Machine-learning estimates, not calculations

TiRu(110) [Pm-3m]/K3OI(110) [Pm-3m] interface
functional: estimated r2SCAN+rVV10
remark: this method failed a lab check: work of separation
interface separation energy: 0.53 J/m²

W(110)/Al-terminated Ti2AlN(0001) (211 MAX structure) stack
functional: estimated r2SCAN+rVV10
remark: this method has passed no lab check, and failed one on pairs that react
work of interfacial separation per unit area: 4.77 J/m²